At the ML-HSE06 level, CsK3Te2F8 (P-1) shows a high-frequency dielectric constant ε∞ of 2.28. According to ML-HSE06, P2Te3O12 (P2_1/c) has a high-frequency dielectric constant ε∞ of 3.58. At the ML-HSE06 level, CuMg14NiO16 (P4/mmm) shows a high-frequency dielectric constant ε∞ of 3.22. According to ML-r²SCANh, RbNaTe5 (Cm) has a high-frequency dielectric constant ε∞ of 11.6. At the ML-r2SCAN level, PrIrO3 (R-3c) shows a r2SCAN electronic dielectric constant of 8.7. At the ML-r²SCAN+U and PBEsol+U level, Ce8Te3SO8 (P-1) shows a high-frequency dielectric constant ε∞ of 6.96. At the ML-r2SCAN level, Pr2ZnZr3O10 (Cc) shows a high-frequency dielectric constant ε∞ of 4.55. At the ML-HSE06 level, Sn7TiO16 (P-1) shows a high-frequency dielectric constant ε∞ of 4.13.